CoFeMn₂Hf₄ [P2₁, #4] by ML-DFT (r2SCAN) -> formation energy -0.1 eV per atom
Zn₄PdY [F4̄3m, #216] by ML-DFT (r2SCAN) -> formation energy -0.5 eV per atom